Machine-learning estimates, not calculations

ML-estimated r2SCAN+rVV10 gives C2/m NbAs2(20-1) on Pm-3m TmAu(110) a separation work of 2.5 J m⁻².

ML-estimated r2SCAN+rVV10 predicts that C49 ZrSi2(010) on hexagonal LaSeF(10-10) (remark: this method failed a lab check: work of separation) has a separation work of 0.97 J m⁻².